Machine-learning estimates, not calculations

| Compound | Symmetry | System | Functional | Energy lowering upon pairing, B_Hf(-2) + W_Hf(-1) → B_Hf–W_Hf(-3) [eV] |
|---|---|---|---|---|
| monoclinic HfO2 | P21/c | substitutional W on the Hf sublattice beside substitutional B on the Hf sublattice | estimated HSE06 | 0.13 |